Machine-learning estimates, not calculations

Within ML-estimated r2SCAN+rVV10, the Cu3Au (111)/rhombohedral perovskite-structured LaAlO3 (10−14) interface (remark: this method failed a lab check: a work of adhesion's change between two substrates) is found to have a work of separation of 1.08 J/m².